Values estimated by a neural network for possibly hypothetical materials (not first-principles results):

[ML-r2SCAN meta-GGA] Ta3V2CrC in Fd-3m, neutral Cr vacancy, Cr-rich: defect formation enthalpy ΔHf = 2.47 eV
[ML-r2SCAN meta-GGA] BaAg2 in I41/amd, neutral Ag vacancy, Ag-rich: defect formation enthalpy ΔHf = 0.51 eV
[ML-r2SCAN meta-GGA] CTi2Al5 in Amm2, neutral missing Ti atom (VTi), Ti-rich: defect formation enthalpy ΔHf = 3.05 eV
[ML-r2SCAN+U] MgAg3Co4O12 in Im-3, neutral O vacancy, O-rich: defect formation enthalpy ΔHf = 1.12 eV
[ML-r2SCAN+rVV10] AgZn2GaTe4 in I-42m, neutral Ag vacancy, Ag-rich: defect formation enthalpy ΔHf = 0.58 eV
[ML-r2SCAN+U] Ti7W6O30 (titanium tungsten oxide) in P1, neutral missing O atom (VO), O-rich: defect formation enthalpy ΔHf = 4.68 eV
[ML-r2SCAN meta-GGA] Ni-Pd-Pt compound NiPd2Pt2 in I4/mmm, neutral missing Ni atom (VNi), Ni-rich: defect formation enthalpy ΔHf = 1.33 eV
[ML-r2SCAN+rVV10] CaHBr in P4/nmm, neutral Ca vacancy, Ca-rich: defect formation enthalpy ΔHf = 6.87 eV
[ML-r2SCAN meta-GGA] BaMg5Al7 in Imm2, neutral Al vacancy, Al-rich: defect formation enthalpy ΔHf = 0.66 eV
[ML-r2SCAN+rVV10] NdAgTe2 (neodymium silver telluride) in P21/c, neutral missing Te atom (VTe), Te-rich: defect formation enthalpy ΔHf = 2.43 eV
[ML-r2SCAN meta-GGA] KSrTaTcO6 in Cmmm, neutral missing O atom (VO), O-rich: defect formation enthalpy ΔHf = 5.11 eV
[ML-r2SCAN meta-GGA] La-Ac-Ru-Pt compound La2Ac2RuPt2 in C2/m, neutral missing La atom (VLa), La-rich: defect formation enthalpy ΔHf = 3.04 eV
[ML-r2SCAN meta-GGA] Sr4Al2ZrWO12 in P4/m, neutral missing O atom (VO), O-rich: defect formation enthalpy ΔHf = 6.02 eV
[ML-r2SCAN+rVV10] Ag2SnTe2S in Cmc21, neutral missing Ag atom (VAg), Ag-rich: defect formation enthalpy ΔHf = 0.35 eV
[ML-r2SCAN meta-GGA] RbK2LiGe3Si in Pnma, neutral missing Si atom (VSi), Si-rich: defect formation enthalpy ΔHf = 1.67 eV
[ML-r2SCAN+U] Ba2CrSO6 in C2/m, neutral missing O atom (VO), O-rich: defect formation enthalpy ΔHf = 3.61 eV
[ML-r2SCAN meta-GGA] Be2Zn2AsP2S in P-1, neutral missing P atom (VP), P-rich: defect formation enthalpy ΔHf = 1.89 eV
[ML-r2SCAN+rVV10] Cs2Hg3Se4 (cesium mercury selenide) in Ibam, neutral missing Se atom (VSe), Se-rich: defect formation enthalpy ΔHf = 1.41 eV
[ML-r2SCAN meta-GGA] Ba3Ca2Mn4O13 (barium calcium manganese oxide) in Pbam, neutral missing O atom (VO), O-rich: defect formation enthalpy ΔHf = 2.01 eV
[ML-r2SCAN meta-GGA] FeF3 (iron fluoride) in R-3c, neutral missing Fe atom (VFe), Fe-rich: defect formation enthalpy ΔHf = 12.12 eV
[ML-r2SCAN meta-GGA] InZr4N2S in P-6m2, neutral missing N atom (VN), N-rich: defect formation enthalpy ΔHf = 3.90 eV
[ML-r2SCAN meta-GGA] Ga5AlO9 (gallium aluminum oxide) in P-3, neutral missing O atom (VO), O-rich: defect formation enthalpy ΔHf = 5.10 eV
[ML-r2SCAN+U] Sr2Ti3Nb4O18 (strontium titanium niobium oxide) in P21/c, neutral missing O atom (VO), O-rich: defect formation enthalpy ΔHf = 4.90 eV
[ML-r2SCAN meta-GGA] CaTc2Ag3Ge4 (calcium technetium silver germanide) in Pca21, neutral missing Ag atom (VAg), Ag-rich: defect formation enthalpy ΔHf = 0.49 eV
[ML-r2SCAN meta-GGA] Sc-Co-Ga compound Sc3Co2Ga9 in Immm, neutral missing Co atom (VCo), Co-rich: defect formation enthalpy ΔHf = 0.89 eV
[ML-r2SCAN+rVV10] AgIn3As2S2 in P-4m2, neutral missing Ag atom (VAg), Ag-rich: defect formation enthalpy ΔHf = 0.71 eV
[ML-r2SCAN meta-GGA] Mn2SbTe in P-6m2, neutral missing Mn atom (VMn), Mn-rich: defect formation enthalpy ΔHf = 0.25 eV
[ML-r2SCAN meta-GGA] AuP2 (gold phosphide) in Pa-3, neutral missing P atom (VP), P-rich: defect formation enthalpy ΔHf = 0.79 eV
[ML-r2SCAN meta-GGA] Si7O4N2 in P21, neutral missing Si atom (VSi), Si-rich: defect formation enthalpy ΔHf = 3.38 eV
[ML-r2SCAN meta-GGA] C13H22O5 in P-1, neutral O vacancy, O-rich: defect formation enthalpy ΔHf = 2.44 eV
[ML-r2SCAN+U] NaNi3AlO5 (sodium nickel aluminum oxide) in C2/m, neutral missing O atom (VO), O-rich: defect formation enthalpy ΔHf = 5.26 eV
[ML-r2SCAN meta-GGA] Y-Ir-Co compound Y4IrCo3 in Pmm2, neutral missing Y atom (VY), Y-rich: defect formation enthalpy ΔHf = 2.88 eV